Machine-learning estimates, not calculations

N-terminated tungsten carbide-structured TaN(10−12)/Pb(111) interface; ML-r2SCAN+rVV10 (remark: this method has passed no lab check, and failed one on pairs that react); work of separation: 0.98 J/m²
film of Zr₂Ni(110) (I4/mcm) on HfO₂(100) (P4₂/nmc); ML-r2SCAN+rVV10 (remark: this method failed a lab check: work of separation); work of separation: 2.28 J/m²
film of NbIr(110) (P4/mmm) on Cu₂ZnSnSe₄(100) (I-4); ML-r2SCAN+rVV10 (remark: this method failed a lab check: work of separation); work of separation: 2.87 J/m²
film of TiAl(101) (P4/mmm) on LaInO₃(110) (Pnma); ML-r2SCAN+rVV10 (remark: this method failed a lab check: work of separation); work of separation: 2.78 J/m²
film of YIr₂(100) (Fd-3m) on Rb₂S₃(100) (Cmc2₁); ML-r2SCAN+rVV10 (remark: this method failed a lab check: work of separation); work of separation: 2 J/m²
film of V₂B₃(111) (Cmcm) on LaCu₂(10-10) (P6/mmm); ML-r2SCAN+rVV10; work of separation: 3.1 J/m²
film of AuSn(10-10) (P6₃/mmc) on CsICl₂(01-12) (R-3m); ML-r2SCAN+rVV10 (remark: this method failed a lab check: work of separation); work of separation: 0.62 J/m²
film of InTe(111) (Fm-3m) on KTaO₃(110) (Pm-3m); ML-r2SCAN+rVV10 (remark: this method failed a lab check: work of separation); work of separation: 0.78 J/m²
film of YPt₂(100) (Fd-3m) on Mo₃Ga(100) (Pm-3n); ML-r2SCAN+rVV10; work of separation: 3.71 J/m²
F-43m CdS(110) on Pnma SrSnO3(001); ML-r2SCAN+rVV10; work of separation: 1.3 J/m²
film of LaPt₂(110) (Fd-3m) on NbB(001) (Cmcm); ML-r2SCAN+rVV10; work of separation: 3.71 J/m²
Im-3m Fe(110) on P42/mnm MnO2(110); ML-r2SCAN+rVV10 (remark: this method failed a lab check: work of separation); work of separation: 2.33 J/m²